According to ML-r2SCAN and r2SCAN+rVV10, triclinic KNpH$_{2}$F$_{8}$ in No. 2 has an electronic dielectric constant of 2.25.
At the ML-HSE06 level, trigonal K$_{2}$RbScBi$_{2}$Te$_{6}$O$_{24}$ in No. 164 shows an electronic dielectric constant of 3.59.
According to ML-HSE06, tetragonal Sr$_{5}$La$_{4}$TeO$_{14}$ in No. 128 has an electronic dielectric constant of 3.58.
According to ML-r²SCAN, monoclinic Tl$_{2}$BiInSe$_{4}$ in No. 12 has an electronic dielectric constant of 12.7.
According to ML-HSE06, on the structure from r2SCAN+rVV10, ZrTeSe2 in P21/c has an electronic dielectric constant of 11.3.
According to ML-HSE06, HgNiO2 in C2/m has an electronic dielectric constant of 5.82.
According to ML-r2SCAN and r2SCAN+rVV10, K2Ti2AgHO6 in Cmcm has an electronic dielectric constant of 4.00.
According to ML-HSE06, hexagonal LuPO$_{4}$ in No. 181 has an electronic dielectric constant of 2.68.
According to ML-r²SCAN, monoclinic Sc(TeO$_{3}$)(OH) in No. 11 has an electronic dielectric constant of 3.90.
According to ML-r²SCAN, trigonal ThS$_{2}$ in No. 164 has an electronic dielectric permittivity ε$_{el}$ (r2SCAN meta-GGA) of 5.50.
At the ML-r²SCAN level, monoclinic Ba$_{2}$YbCd$_{2}$As$_{2}$Se$_{2}$ in No. 5 shows an electronic dielectric permittivity ε$_{el}$ (r2SCAN meta-GGA) of 9.4.
At the ML-HSE06 level, tetragonal Sr$_{2}$CaSi$_{2}$O$_{7}$ in No. 113 shows an electronic dielectric constant of 2.67.
At the ML-r²SCAN level, AgHgPS4 in I-4 shows an electronic dielectric permittivity ε$_{el}$ (r2SCAN meta-GGA) of 6.51.
According to ML-r²SCAN, monoclinic K$_{2}$ZrSn$_{2}$O$_{7}$ in No. 15 has an electronic dielectric constant of 3.44.
At the ML-r²SCAN level, orthorhombic Cu$_{3}$B$_{6}$O$_{12}$·H$_{2}$O in No. 43 shows an electronic dielectric constant of 3.53.
According to ML-r²SCAN, tetragonal CsAgMoS$_{4}$ in No. 85 has an electronic dielectric permittivity ε$_{el}$ (r2SCAN meta-GGA) of 4.81.
According to ML-r²SCAN, FrInBr4 in I41/a has an electronic dielectric permittivity ε$_{el}$ (r2SCAN meta-GGA) of 2.96.
According to ML-r²SCAN, Li5NI2 in R-3m has an electronic dielectric constant of 4.12.
At the ML-r2SCAN and r2SCAN+rVV10 level, TlAuPuSe3 in Cmcm shows an electronic dielectric constant of 11.5.
According to ML-r²SCAN, monoclinic Rb$_{2}$UB$_{2}$O$_{7}$ in No. 15 has an electronic dielectric permittivity ε$_{el}$ (r2SCAN meta-GGA) of 2.90.
According to ML-HSE06, orthorhombic Na$_{4}$SnTe$_{4}$ in No. 19 has an electronic dielectric constant of 5.44.
At the ML-HSE06 level, Y3IrO6 in R-3 shows an electronic dielectric constant of 4.13.
According to ML-r²SCAN, orthorhombic Sm$_{7}$Bi$_{7}$Te$_{2}$O$_{26}$ in No. 62 has an electronic dielectric permittivity ε$_{el}$ (r2SCAN meta-GGA) of 5.29.
At the ML-r2SCAN and HSE06 level, Nd2CdGa2GeRuO10 in P-1 shows an electronic dielectric constant of 4.43.
At the ML-HSEsol level, orthorhombic Pa$_{3}$Co$_{3}$Sb$_{4}$ in No. 60 shows an electronic dielectric constant of 25.2.
According to ML-r2SCAN and r2SCAN+rVV10, cubic LaScTe$_{3}$ in No. 197 has an electronic dielectric constant of 11.6.
At the ML-HSE06 level, Ti$_{2}$Gd$_{2}$RbCsO$_{8}$ in P2$_{1}$/c, #14 shows an electronic dielectric constant of 3.35.
At the ML-r2SCAN and r2SCAN+rVV10 level, trigonal Sc(BH$_{3}$)Cl$_{3}$ in No. 156 shows an electronic dielectric constant of 3.24.
At the ML-r²SCAN level, monoclinic Pb$_{2}$(C$_{2}$O$_{4}$)Cl$_{2}$ in No. 12 shows an electronic dielectric constant of 4.16.
According to ML-B3LYP, Hf(CN2)2 in P42/mnm has an electronic dielectric constant of 3.90.
At the ML-r2SCAN+U and HSE06 level, K4MgPu3O12 in Im-3m shows an electronic dielectric constant of 4.62.
At the ML-r²SCAN level, monoclinic RbMnVI$_{3}$O$_{13}$ in No. 11 shows an electronic dielectric constant of 4.08.